Estimated by a model fitted to DFT

compound  system  functional  remark  transition level above valence band (-2/-3) [eV]
monoclinic hafnium oxide  defect pair of a lithium-on-hafnium substitution and a tungsten-on-hafnium substitution  ML-HSE06 hybrid DFT  shallow levels aren't counted  4.28